Output of a DFT surrogate for materials that may not exist (not calculations)

Task: estimate the ML-DFT-r2SCAN result for V36Cu3Si9SbAs3 [R3m].
Answer: B0 193 GPa

Q: What does ML-DD-RSH-CAM give for interstitial Hf in HfZrO4 [P2/c] (remark: further charges may be stable)?
A: The (+1/0) donor level above the valence band is 5.56 eV.

Q: What does ML-r2SCAN+rVV10 give for NdZn(110)/ScAuSn(110) (remark: this method failed a lab check)?
A: The separation work is 2.35 J/m².

Q: What does ML-r2SCAN+rVV10 with HSE06 band edges give for a TiSb2(110)/BP(111)A stack, lattice match 3 (remark: this method failed a lab check)?
A: The φBn is 1.05 eV.

Task: estimate the ML-r2SCAN+rVV10 with HSE06 band edges result for a H interstitial defect (H_{i}) in Ba2SrAs4 [Fdd2] (optimal growth conditions for forming the defect) (remark: further charges may be stable).
Answer: energy of defect formation with the Fermi level at the gap centre 1.05 eV

Task: estimate the ML-r2SCAN+rVV10 with HSE06 band edges result for Ca2GeO4(010) on top of PbS(100).
Answer: valence-band edge of Ca2GeO4 above that of PbS -3.16 eV

Q: What does ML-DFT-r2SCAN give for MoNb on amorphous SiO2 (remark: a learned potential made the glass; this method failed a lab check)?
A: The WF_eff is 3.93 eV.

Q: What does ML-DFT-r2SCAN give for an α-FeSi2/InP(110) stack?
A: The interface energy is 1.75 J/m².

Task: estimate the ML-r2SCAN+rVV10 result for Pt2Ge(10-10)/Cu(111) (remark: this method failed a lab check).
Answer: separation work 3.17 J/m²

Task: estimate the ML-DFT-r2SCAN result for crystalline Zr3Mo on amorphous Al2O3 (remark: a learned potential made the glass; this method failed a lab check).
Answer: WF_eff 3.63 eV

Task: estimate the ML-r2SCAN+rVV10 result for melt-quenched amorphous Ti0.54Zr0.28Hf0.18O2 (remark: a learned potential made the glass).
Answer: gravimetric density 5.47 g/cc

Q: What does ML-DFT-r2SCAN give for Ca2NiInO6 [R-3]?
A: The effective mass of holes is 2.06 m_e.

Task: estimate the ML-r2SCAN+rVV10 result for melt-quenched amorphous Sn0.23Ge0.2Sb0.08Se0.49 (remark: a learned potential made the glass).
Answer: formation energy per atom -0.19 eV/atom

Q: What does ML-HSE06+SOC give for the interface of InxGa1−xAs (x = 0.5625) with Si1−xGex (x = 0.875), strained to InP (001) (remark: this method failed a lab check)?
A: The valence-band edge of In0.5625Ga0.4375As above that of Si0.125Ge0.875 is -0.55 eV.

Q: What does ML-r2SCAN+rVV10 give for La2YScBi4 [P2/m]?
A: The estimated electronic band gap is 0.00 eV.

Task: estimate the ML-DFT-r2SCAN result for LaS2(001) surface [P2_1/c] (from the bulk band edges).
Answer: IP 4.40 eV